compound  symmetry  system  method  remark  result
wurtzite-stannite copper zinc silicon selenide  -  neutral silicon vacancy defect, under silicon-rich conditions  ML-DFT (r2SCAN)  -  E<sub>f</sub> 2.9 eV
Cr<sub>2</sub>VO<sub>6</sub> (100) surface  P4<sub>2</sub>/mnm, no. 136  -  ML-DFT (r2SCAN)  -  surface energy 1.0 J m-2
AuSn on GaSb(110)  -  -  ML-DFT (r2SCAN)  -  interface energy 0.5 J m-2
LaMnTe<sub>4</sub>  P4/nmm, no. 129  -  ML-DFT (r2SCAN)  -  unscreened plasma frequency 4.7 eV
LiAlSiSe<sub>4</sub>  Pm, no. 6  -  ML-hybrid DFT (HSE06)  -  estimated bandgap energy 2.7 eV
a-Sr<sub>0.52</sub>Si<sub>0.34</sub>Hf<sub>0.08</sub>Al<sub>0.06</sub>O<sub>x</sub>  -  -  ML-r2SCAN+rVV10  a learned potential made the glass  Young's modulus 68 GPa
antimony triselenide  C2/m, no. 12  interstitial selenium (Se<sub>i</sub>) diffusion, path: the easiest  ML-HSE06 on a learned potential's paths  -  migration energy 0.4 eV
ScY<sub>2</sub>Ni<sub>4</sub>  Immm, no. 71  -  ML-DFT (r2SCAN)  -  E<sub>f</sub> -0.4 eV per atom